Machine-learning estimates, not calculations

We ran ML-predicted hybrid DFT (HSE06) on the tantalum-niobium pair (Ta_B–Nb_B) in hexagonal BN and found that its binding energy (positive means attraction) for Nb_B[2+] + Ta_B[2+] → (Nb_B-Ta_B)[4+] is -1.82 eV. When interstitial Cr next to interstitial N in rutile GeO2 [P42/mnm] is calculated with ML-hybrid DFT (HSE06), the binding energy (positive means attraction) for Cr_i[+] + N_i[-] → (Cr_i-N_i)[0] is 1.76 eV. When diffusion of interstitial cobalt in wurtzite AlN (+2 charge state) is calculated with estimated DFT (r2SCAN), the migration barrier is 1.57 eV. We ran ML-predicted hybrid DFT (HSE06) on the vacancy-copper pair (Vac_C–Cu_C) in 4H-SiC and found that its binding energy (positive means attraction) for Cu_C[2-] + Vac_C[0] → (Cu_C-Vac_C)[2-] is 2.34 eV. When the nitrogen-nitrogen pair (N_i–N_C) in cubic C [Fd-3m] is calculated with ML-predicted hybrid DFT (HSE06) (remark: shallow levels aren't counted), the acceptor level (0/-) above Ev is 4.9 eV. We ran ML-hybrid DFT (HSE06) on the sodium-germanium pair (Na_Si–Ge_Si) in β-Si3N4 (remark: shallow levels aren't counted) and found that its transition level (3-/5-) above Ev is 5.69 eV. When interstitial Be next to interstitial H in diamond-cubic Ge [Fd-3m] is calculated with estimated hybrid DFT (HSE06), the binding energy (positive means attraction) for neutral defects is 1.67 eV. When B on Zn's site next to O on Zn's site in InGaZnO4 [P2/m] (an ordered alloy) is calculated with ML-estimated hybrid DFT (HSE06), the binding energy (positive means attraction) for Fermi level in the middle of the gap is 0.58 eV. When vanadium at an interstitial site next to nitrogen at an interstitial site in diamond cubic Si is calculated with ML-estimated hybrid DFT (HSE06), the binding energy (positive means attraction) for neutral defects is 2.41 eV. When As on O's site next to Mg on Zn's site in wurtzite ZnO [P63mc] is calculated with ML-predicted hybrid DFT (HSE06), the binding energy (positive means attraction) for neutral defects is -0.11 eV. When Vac_As-mediated C_As diffusion in zinc blende GaAs (neutral) is calculated with estimated hybrid DFT (HSE06), the migration barrier is 2.62 eV. We ran ML-estimated hybrid DFT (HSE06) on the lanthanum-boron pair (La_Y–B_Y) in bixbyite Y2O3 and found that its binding energy (positive means attraction) for neutral defects is 0.37 eV. When the tellurium-calcium pair (Te_O–Ca_Zr) in monoclinic ZrO2 is calculated with ML-hybrid DFT (HSE06), the binding energy (positive means attraction) for Ca_Zr[0] + Te_O[4+] → (Ca_Zr-Te_O)[4+] is 2.77 eV. We ran estimated hybrid DFT (HSE06) on the strontium-aluminum pair (Sr_Hf–Al_Hf) in monoclinic HfZrO4 (hafnium zirconium oxide) [Pc] (atomically ordered alloy) (remark: shallow levels aren't counted) and found that its transition level (-/3-) above Ev is 1.85 eV. We ran ML-DFT (r2SCAN) on diffusion of interstitial tellurium in bulk 2H-MoS2 (neutral) and found that its migration barrier is 0.89 eV. When the silicon-sodium pair (Si_Hf–Na_Hf) in zircon-type HfSiO4 is calculated with ML-hybrid DFT (HSE06), the binding energy (positive means attraction) for Na_Hf[0] + Si_Hf[0] → (Na_Hf-Si_Hf)[0] is 1.26 eV.